## HfPt3/3C-SiC (110) contact
ML-r2SCAN results
interface energy: 1.90 J/m²